Estimated by a model fitted to DFT

formula  method  remark  interfacial work of separation [J/m2]
monoclinic CuAl (001) deposited on rhombohedral Pt2Te3 (0001)  ML-r2SCAN+rVV10  -  1.1
TiN (001) bonded to TaSi2 (0001)  ML-r2SCAN+rVV10  this method has passed no lab check, and failed one on pairs that react  2.4
rhombohedral MoB2 (10-14) deposited on hexagonal TiB2 (10-11)  ML-r2SCAN+rVV10  -  3.2
CsCl-type VTc (110) deposited on B1 MgO (100)  ML-r2SCAN+rVV10  this method failed a lab check: work of separation  1
orthorhombic ZrGe2 (021) deposited on tetragonal TiAl (001)  ML-r2SCAN+rVV10  -  3.6
R-3m TlBiTe2(0001) on P-31m PbSb2O6(11-20)  ML-r2SCAN+rVV10  -  0.4
Im-3m Ta(110) on Fm-3m CrN(100)  ML-r2SCAN+rVV10  this method failed a lab check: work of separation  2.6
cubic LaZn (100) deposited on orthorhombic OsAs2 (010)  ML-r2SCAN+rVV10  this method failed a lab check: work of separation  2.5